# A fitted model's guesses for real and hypothetical materials (not first-principles results)

Ba₃CaSb₂O₉ (P3̄m1, No. 164) | ML-r²SCAN | electron mass (along c) 0.35 m_e